Learned estimates of DFT results for materials that may not exist (not calculations)

1. amorphous HfO₂-SiO₂-PbO (25 mol% SiO₂ and 19 mol% PbO, balance HfO₂): ML-r2SCAN with HSE06's shift (remark: a learned potential made the glass; this method failed a lab check) estimated Tauc bandgap E_g 4.45 eV
2. amorphous Ti₀.₇₆Te₀.₁₈Si₀.₀₆O₂: ML-r2SCAN with HSE06's shift (remark: a learned potential made the glass; this method failed a lab check) estimated Tauc bandgap E_g 3.81 eV
3. amorphous HfO₂-SiO₂-Ta₂O₅-SnO₂ (32.2 mol% SiO₂, 20 mol% SnO₂ and 11.1 mol% Ta₂O₅, balance HfO₂): ML-r2SCAN with HSE06's shift (remark: a learned potential made the glass; this method failed a lab check) estimated Tauc bandgap E_g 4.80 eV
4. a-P–Ti–O–N (20.4 at.% P, 11.5 at.% Ti, 56.6 at.% O and 11.6 at.% N): ML-r2SCAN with HSE06's shift (remark: a learned potential made the glass; this method failed a lab check) estimated Tauc bandgap E_g 3.72 eV
5. amorphous Al₀.₅₄Si₀.₄₆O₀.₆₉N₀.₆₉: ML-r2SCAN with HSE06's shift (remark: a learned potential made the glass; this method failed a lab check) estimated Tauc bandgap E_g 4.92 eV
6. amorphous C63Sr37 oxide: ML-r2SCAN with HSE06's shift (remark: a learned potential made the glass; this method failed a lab check) estimated Tauc bandgap E_g 6.17 eV
7. amorphous SiO₂-CaO-TiO₂-Al₂O₃ (16.5 mol% CaO, 16.5 mol% TiO₂ and 3.1 mol% Al₂O₃, balance SiO₂): ML-r2SCAN with HSE06's shift (remark: a learned potential made the glass; this method failed a lab check) estimated Tauc bandgap E_g 4.71 eV
8. amorphous Si₀.₉Na₀.₁O₁.₄₉N₀.₂₄: ML-r2SCAN with HSE06's shift (remark: a learned potential made the glass; this method failed a lab check) estimated Tauc bandgap E_g 6.07 eV
9. amorphous TiO₂-HfO₂-Ta₂O₅ (40.4 mol% HfO₂ and 9.3 mol% Ta₂O₅, balance TiO₂): ML-r2SCAN with HSE06's shift (remark: a learned potential made the glass; this method failed a lab check) estimated Tauc bandgap E_g 4.23 eV
10. amorphous Si₀.₅₄Al₀.₄₆O₁.₅₂N₀.₁₇: ML-r2SCAN with HSE06's shift (remark: a learned potential made the glass; this method failed a lab check) estimated Tauc bandgap E_g 5.98 eV
11. amorphous Zn₀.₇Al₀.₁₆Nb₀.₁₄O₀.₇N₀.₃₉: ML-r2SCAN with HSE06's shift (remark: a learned potential made the glass; this method failed a lab check) estimated Tauc bandgap E_g 2.80 eV
12. amorphous Se₈₂S₁₅As₃: ML-r2SCAN with HSE06's shift (remark: a learned potential made the glass; this method failed a lab check) estimated Tauc bandgap E_g 1.54 eV
13. amorphous Al₂O₃-Ga₂O₃-B₂O₃ (17 mol% Ga₂O₃ and 10 mol% B₂O₃, balance Al₂O₃): ML-r2SCAN with HSE06's shift (remark: a learned potential made the glass; this method failed a lab check) estimated Tauc bandgap E_g 4.92 eV
14. amorphous Te₇₈In₁₅Sb₇: ML-r2SCAN with HSE06's shift (remark: a learned potential made the glass; this method failed a lab check) estimated Tauc bandgap E_g 0.65 eV
15. amorphous Sb77Ga17Zn6 oxide: ML-r2SCAN with HSE06's shift (remark: a learned potential made the glass; this method failed a lab check) estimated Tauc bandgap E_g 2.81 eV
16. amorphous Si₀.₃₅B₀.₃₄Al₀.₃₁O₀.₉₈N₀.₄₆: ML-r2SCAN with HSE06's shift (remark: a learned potential made the glass; this method failed a lab check) estimated Tauc bandgap E_g 5.45 eV
17. amorphous Ta93Cu7 oxide: ML-r2SCAN with HSE06's shift (remark: a learned potential made the glass; this method failed a lab check) estimated Tauc bandgap E_g 4.54 eV
18. amorphous La₂O₃-doped SiO₂ (8.1 mol% La₂O₃): ML-r2SCAN with HSE06's shift (remark: a learned potential made the glass; this method failed a lab check) estimated Tauc bandgap E_g 6.61 eV
19. amorphous SiO₂-ZrO₂ (46 mol% ZrO₂, balance SiO₂): ML-r2SCAN with HSE06's shift (remark: a learned potential made the glass; this method failed a lab check) estimated Tauc bandgap E_g 5.63 eV
20. amorphous Ge30Si18Te52: ML-r2SCAN with HSE06's shift (remark: a learned potential made the glass; this method failed a lab check) estimated Tauc bandgap E_g 0.67 eV
21. amorphous Zr48Al29Ti23 oxide: ML-r2SCAN with HSE06's shift (remark: a learned potential made the glass; this method failed a lab check) estimated Tauc bandgap E_g 4.39 eV
22. amorphous S₅₂Ge₃₀Te₁₈: ML-r2SCAN with HSE06's shift (remark: a learned potential made the glass; this method failed a lab check) estimated Tauc bandgap E_g 1.41 eV
23. amorphous Al₂O₃-doped MgO (14.9 mol% Al₂O₃): ML-r2SCAN with HSE06's shift (remark: a learned potential made the glass; this method failed a lab check) estimated Tauc bandgap E_g 4.46 eV
24. amorphous Y₂O₃-P₂O₅-Al₂O₃ (24 mol% P₂O₅ and 13 mol% Al₂O₃, balance Y₂O₃): ML-r2SCAN with HSE06's shift (remark: a learned potential made the glass; this method failed a lab check) estimated Tauc bandgap E_g 6.06 eV
25. amorphous P₂O₅/La₂O₃-doped SiO₂ (8.7 mol% P₂O₅ and 6.9 mol% La₂O₃): ML-r2SCAN with HSE06's shift (remark: a learned potential made the glass; this method failed a lab check) estimated Tauc bandgap E_g 6.78 eV
26. amorphous Si48Hf33B19 oxide: ML-r2SCAN with HSE06's shift (remark: a learned potential made the glass; this method failed a lab check) estimated Tauc bandgap E_g 6.19 eV
27. amorphous Si₀.₉₂Mg₀.₀₈O₀.₉₆N₀.₆₄: ML-r2SCAN with HSE06's shift (remark: a learned potential made the glass; this method failed a lab check) estimated Tauc bandgap E_g 5.31 eV
28. amorphous HfO₂-MgO-SiO₂ (19 mol% MgO and 9 mol% SiO₂, balance HfO₂): ML-r2SCAN with HSE06's shift (remark: a learned potential made the glass; this method failed a lab check) estimated Tauc bandgap E_g 5.64 eV
29. amorphous Al₂O₃-SiO₂-MgO-B₂O₃ (32.9 mol% Al₂O₃, 21.4 mol% MgO and 10 mol% B₂O₃, balance SiO₂): ML-r2SCAN with HSE06's shift (remark: a learned potential made the glass; this method failed a lab check) estimated Tauc bandgap E_g 6.08 eV
30. amorphous Al69Si24B7 oxide: ML-r2SCAN with HSE06's shift (remark: a learned potential made the glass; this method failed a lab check) estimated Tauc bandgap E_g 6.02 eV
31. amorphous Ca45Mo32B23 oxide: ML-r2SCAN with HSE06's shift (remark: a learned potential made the glass; this method failed a lab check) estimated Tauc bandgap E_g 4.36 eV
32. amorphous Y69Si17Ge7La7 oxide: ML-r2SCAN with HSE06's shift (remark: a learned potential made the glass; this method failed a lab check) estimated Tauc bandgap E_g 5.50 eV